Estimated by a model fitted to DFT

Compound & Theory & Work of separation per unit area [J m-2] \\
\hline
Co$_{2}$Si(100)/ZrN(100) interface & ML-estimated r2SCAN+rVV10 & 4.15 \\
IrSi(010)/Co$_{2}$FeAl(110) interface & ML-estimated r2SCAN+rVV10 & 3.94 \\